Estimated by a model fitted to DFT

estimated HSE06 gives a nearest-neighbor pair of hafnium on the aluminum site and a calcium atom occupying an aluminum site in α-Al2O3 (R-3c) (remark: shallow levels aren't counted) a 0/-1 thermodynamic level below the CBM of 0.92 eV.

ML-estimated HSE06 gives the N_i defect immediately neighbouring an extra Cr atom between lattice sites in monoclinic HfO2 (remark: shallow levels aren't counted) a -1/-2 transition level relative to the CBM (downward) of 1.89 eV.

surrogate HSE06 gives the N_i-O_i pair in beta-Ga2O3 (remark: shallow levels aren't counted) an energy of the 0/-1 transition below the conduction band bottom of 1.52 eV.

ML-HSE06 gives a complex of Ag occupying one Ge site and Ca substituting for Ge at nearest-neighbour separation in quartz-type GeO2 (remark: shallow levels aren't counted) a transition level below conduction band (+1/0) of 4.13 eV.